Neural-network predictions for materials that may not exist (not calculations).

According to ML-r2SCAN, neutral v_Ni in IrNi4Sn in F-43m (Ni-rich) has a unrelaxed formation energy of 0.9 eV. According to ML-r2SCAN, CaH8La2 in Immm has a hole density of states mass of 0.9 m_e. At the ML-r2SCAN level, Ag2CoInS3Se in P1 shows a largest longitudinal e of 0.3 C/m². At the ML-r2SCAN level, Ta3Ni4 in Pnma shows a states at Fermi level with spin-orbit coupling of 0.63 per eV per atom. At the ML-r2SCAN level, B4Nb2Sc in Immm shows an interband ε2 (0.5 eV) of 30. At the ML-r2SCAN level, F3Y4 in I4/mmm shows a lowest plasma frequency of 1.3 eV. According to ML-r2SCAN+rVV10 and r2SCAN, K2Pd2S5 in C2/c has a strongest infrared line of 329 cm-1. According to ML-r2SCAN, AsMnSr in Pnma has an absorption of a small sphere in water (400 to 700 nm) of 10 μm²/μm³. At the ML-r2SCAN level, Pd2SeTe3 in P63mc shows an interband ε2 (1 eV) of 51. At the ML-r2SCAN+rVV10 level, Ba4Se5Y in I4/m shows a states at Fermi level with spin-orbit coupling of 0.26 per eV per atom. At the ML-r2SCAN level, Bi6O15P2Zn in C2 shows an estimated least direct gap of 3.3 eV. At the ML-r2SCAN level, AlCu2LiMg3Y3 in P-62m shows a reflectance (450 nm) of 58 %. According to ML-r2SCAN+rVV10 shifted to the HSE06 gap, AuCs4H3K2Rh2 in R-3 has a direct absorption at 589 nm of 6 per μm. At the ML-r2SCAN level, CaLa2O6Si in R-3 shows a birefringence of 0.05. At the ML-r2SCAN level, Cr3GaO6 in C2 shows a cohesive energy of 5.4 eV/atom. According to ML-r2SCAN+U, MgO6Sr2V in C2/m has a density of 4.8 g/cm³.